Machine-learning estimates, not calculations

When Be on Ga's site next to In on Ga's site in zinc-blende GaAs in F-43m is calculated with ML-hybrid DFT (HSE06), the binding energy (positive if they attract) (Be_Ga(-1) + In_Ga(0) → Be_Ga–In_Ga(-1)) is 0.02 eV.
When the S<sub>O</sub>-V<sub>Ti</sub> associate in anatase titanium(IV) oxide is calculated with estimated hybrid DFT (HSE06), the binding energy (positive if they attract) (Fermi level at the conduction band's bottom) is 0.87 eV.
When the N<sub>O</sub>-W<sub>Ge</sub> associate in argutite (germanium(IV) oxide) is calculated with surrogate hybrid DFT (HSE06), the binding energy (positive if they attract) (N_O(0) + W_Ge(+2) → N_O–W_Ge(+2)) is 0.13 eV.
When the Mg<sub>Si</sub>-Pd<sub>Si</sub> associate in diamond cubic elemental silicon is calculated with surrogate hybrid DFT (HSE06), the binding energy (positive if they attract) (Mg_Si(-1) + Pd_Si(0) → Mg_Si–Pd_Si(-1)) is 1.65 eV.
When the Be<sub>In</sub>-Br<sub>O</sub> associate in indium gallium zinc oxide in P2/m (ordered mixed crystal) is calculated with ML-predicted hybrid DFT (HSE06), the binding energy (positive if they attract) (between neutral defects) is 3.52 eV.
When the Cl<sub>C</sub>-S<sub>C</sub> associate in 4H-carborundum is calculated with surrogate hybrid DFT (HSE06), the binding energy (positive if they attract) (Fermi level at the conduction band's bottom) is 0.51 eV.
We ran ML-hybrid DFT (HSE06) on the I<sub>Te</sub>-V<sub>Te</sub> associate in zincblende cadmium(II) telluride in F-43m and found that its binding energy (positive if they attract) (I_Te(+1) + v_Te(0) → I_Te–v_Te(+1)) is 0.25 eV.
We ran ML-predicted hybrid DFT (HSE06) on the C<sub>i</sub>-F<sub>i</sub> associate in 3C-gallium monophosphide and found that its binding energy (positive if they attract) (C_i(-2) + F_i(-1) → C_i–F_i(-3)) is -0.14 eV.
When the Li<sub>Zr</sub>-O<sub>i</sub> associate in ordered Hf<sub>0.5</sub>Zr<sub>0.5</sub>O<sub>2</sub> in Pc (ordered mixed crystal) is calculated with ML-estimated hybrid DFT (HSE06), the binding energy (positive if they attract) (Fermi level at mid-gap) is -0.15 eV.
When Be on Hf's site next to Y on Hf's site in HfSiO4 in I41/amd is calculated with ML-hybrid DFT (HSE06), the binding energy (positive if they attract) (Fermi level at the valence band's top) is 0.81 eV.
We ran ML-estimated hybrid DFT (HSE06) on the B<sub>Mg</sub>-K<sub>Mg</sub> associate in magnesium monoxide in Fm-3m and found that its binding energy (positive if they attract) (B_Mg(0) + K_Mg(-1) → B_Mg–K_Mg(-1)) is 0.67 eV.
We ran ML-predicted hybrid DFT (HSE06) on the Li<sub>B</sub>-V<sub>As</sub> associate in cubic boron monoarsenide and found that its binding energy (positive if they attract) (Li_B(-1) + v_As(+1) → Li_B–v_As(0)) is 2.58 eV.